Crystal & Space group & Functional & DOS at E$_{F}$ [per eV per atom] \\
\hline
NbW2Mo & Fm-3m & ML-r2SCAN & 0.426 \\
intermetallic ZrMo$_{5}$ & Cmmm & ML-r2SCAN & 0.535 \\
Ba2Zr4Zn3N2 & I4/mmm & ML-r2SCAN+rVV10 & 0.507 \\
La5In2Te2 & P4/nmm & ML-r2SCAN+rVV10 & 0.631 \\